Surrogate-model predictions

Crystal & Symmetry & System & Functional & Remark & Result \\
\hline
bixbyite In$_2$O$_3$ & - & $\mathrm{F_{O}}$-$\mathrm{Be_{In}}$ & surrogate hybrid DFT (HSE06) & shallow levels aren't counted & transition level above valence band (+1/0) 0.75 eV \\
2H-WS2 & P63/mmc & Br on S's site next to interstitial vanadium (V, which isn't a vacancy) & ML-predicted hybrid DFT (HSE06) & shallow levels aren't counted & transition level above valence band (+2/+1) 0.72 eV \\
beta-Si$_3$N$_4$ & - & $\mathrm{O_{i}}$-$\mathrm{Ag_{Si}}$ & ML-predicted hybrid DFT (HSE06) & shallow levels aren't counted & transition level above valence band (-1/-2) 2.28 eV \\
monoclinic HfO$_2$ & - & $\mathrm{Lu_{Hf}}$-$\mathrm{Ag_{Hf}}$ & ML-predicted hybrid DFT (HSE06) & shallow levels aren't counted & transition level above valence band (0/-1) 0.82 eV \\
zinc blende GaAs & - & $\mathrm{In_{Ga}}$-$\mathrm{As_{Ga}}$ & ML-predicted hybrid DFT (HSE06) & shallow levels aren't counted & transition level above valence band (+1/0) 0.81 eV \\
4H-SiC & P63mc & Al on Si's site next to interstitial F & ML-predicted hybrid DFT (HSE06) & shallow levels aren't counted & transition level above valence band (0/-2) 1.59 eV \\
hexagonal GaN & - & $\mathrm{Cl_{i}}$-$\mathrm{V_{N}}$ & ML-estimated hybrid DFT (HSE06) & shallow levels aren't counted & transition level above valence band (+1/0) 2.09 eV \\
hexagonal La$_2$O$_3$ & - & $\mathrm{Hf_{La}}$-$\mathrm{C_{La}}$ & surrogate hybrid DFT (HSE06) & shallow levels aren't counted & transition level above valence band (-5/-6) 5.16 eV \\
zinc blende InP & F$\bar{4}$3m & $\mathrm{Si_{P}}$-$\mathrm{Be_{In}}$ & ML-estimated hybrid DFT (HSE06) & shallow levels aren't counted & transition level above valence band (+1/0) 0.14 eV \\
wurtzite AlN & P6$_3$mc & $\mathrm{Be_{i}}$-$\mathrm{Ga_{Al}}$ & ML-estimated hybrid DFT (HSE06) & shallow levels aren't counted & transition level above valence band (+2/0) 3.79 eV \\
h-BN & P63/mmc & Ba on B's site next to C on N's site & ML-hybrid DFT (HSE06) & shallow levels aren't counted & transition level above valence band (+3/+2) 0.27 eV \\
InGaZnO4 & P2/m & Si on In's site next to interstitial Co, an ordered alloy & ML-estimated hybrid DFT (HSE06) & shallow levels aren't counted & transition level above valence band (+4/+3) 0.09 eV \\
rutile SnO2 & P42/mnm & Sb on Sn's site next to interstitial vanadium (V, which isn't a vacancy) & ML-predicted hybrid DFT (HSE06) & shallow levels aren't counted & transition level above valence band (+4/+3) 1.7 eV \\
fluorite CaF$_2$ & - & $\mathrm{Hf_{Ca}}$-$\mathrm{C_{Ca}}$ & ML-predicted hybrid DFT (HSE06) & shallow levels aren't counted & transition level above valence band (+4/+2) 4.42 eV \\
beta-Ga$_2$O$_3$ & - & $\mathrm{Si_{Ga}}$-$\mathrm{Mo_{Ga}}$ & ML-hybrid DFT (HSE06) & shallow levels aren't counted & transition level above valence band (+3/+2) 1.78 eV \\
HfZrO4 & Pc & Re on Zr's site next to Y on Hf's site, an ordered alloy & ML-predicted hybrid DFT (HSE06) & shallow levels aren't counted & transition level above valence band (-3/-4) 5.26 eV \\
alpha-Al2O3 & R-3c & Ga on O's site next to Li on Al's site & ML-predicted hybrid DFT (HSE06) & shallow levels aren't counted & transition level above valence band (+5/+4) 0.88 eV \\
monoclinic ZrO2 & P21/c & Ni on Zr's site next to interstitial Mn & ML-hybrid DFT (HSE06) & shallow levels aren't counted & transition level above valence band (-3/-4) 5.15 eV \\
Si-I & - & $\mathrm{Ni_{i}}$-$\mathrm{S_{Si}}$ & ML-estimated hybrid DFT (HSE06) & shallow levels aren't counted & transition level above valence band (+1/0) 0.68 eV \\
tetragonal Hf1 O4 Si1 & I4$_1$/amd & $\mathrm{V_{Hf}}$-$\mathrm{Ag_{Hf}}$ & ML-estimated hybrid DFT (HSE06) & shallow levels aren't counted & transition level above valence band (0/-1) 1.04 eV \\
cubic C & Fd$\bar{3}$m & $\mathrm{Bi_{C}}$-$\mathrm{Be_{C}}$ & ML-predicted hybrid DFT (HSE06) & shallow levels aren't counted & transition level above valence band (+1/0) 2.56 eV \\
Si2N2O & Cmc21 & Fe on Si's site next to interstitial H & ML-estimated hybrid DFT (HSE06) & shallow levels aren't counted & transition level above valence band (-1/-3) 5.52 eV \\
cubic AlAs & - & $\mathrm{V_{As}}$-$\mathrm{P_{Al}}$ & surrogate hybrid DFT (HSE06) & shallow levels aren't counted & transition level above valence band (+1/0) 1.39 eV \\
zinc blende ZnS & - & $\mathrm{Ni_{i}}$-$\mathrm{In_{Zn}}$ & ML-hybrid DFT (HSE06) & shallow levels aren't counted & transition level above valence band (+2/+1) 0.89 eV \\
argutite (GeO$_2$) & - & $\mathrm{C_{i}}$-$\mathrm{Ga_{O}}$ & surrogate hybrid DFT (HSE06) & shallow levels aren't counted & transition level above valence band (+7/+5) 0.6 eV \\
periclase (MgO) & - & $\mathrm{Zr_{Mg}}$-$\mathrm{Li_{Mg}}$ & surrogate hybrid DFT (HSE06) & shallow levels aren't counted & transition level above valence band (+1/0) 5.17 eV \\
C-type Sc$_2$O$_3$ & - & $\mathrm{Li_{i}}$-$\mathrm{C_{O}}$ & ML-estimated hybrid DFT (HSE06) & shallow levels aren't counted & transition level above valence band (+5/+3) 2.55 eV \\
zinc blende Si$_{0.5}$Ge$_{0.5}$ & - & $\mathrm{V_{Ge}}$-$\mathrm{Cu_{Ge}}$, ordered alloy phase & ML-predicted hybrid DFT (HSE06) & shallow levels aren't counted & transition level above valence band (-2/-3) 1.03 eV \\
cubic Y$_2$O$_3$ & - & $\mathrm{Zr_{Y}}$-$\mathrm{Li_{Y}}$ & surrogate hybrid DFT (HSE06) & shallow levels aren't counted & transition level above valence band (-1/-2) 5.55 eV \\
α-quartz SiO$_2$ & - & $\mathrm{N_{O}}$-$\mathrm{As_{O}}$ & ML-predicted hybrid DFT (HSE06) & shallow levels aren't counted & transition level above valence band (+1/0) 2.87 eV \\